Approximate values from a learned model for known or invented materials (not first-principles results)

Rb4Li4Mg3ZnSe8 [P-1] | ML-r2SCAN meta-GGA | Debye temperature from the mean lattice vibrational frequency 317 K
GeK<sub>2</sub>Se<sub>3</sub> [#2] | ML-HSE06 hybrid DFT | predicted minimum direct band gap 2.7 eV
F<sub>2</sub>Sr<sub>2</sub>Te<sub>2</sub>Zn [#115] | ML-HSE06 hybrid DFT | predicted band gap including spin-orbit coupling 2.4 eV
As<sub>4</sub>CdMgSi<sub>2</sub> [#82], at 300 K | ML-r2SCAN meta-GGA | lattice thermal diffusivity (D<sub>lat</sub>) 6 mm²/s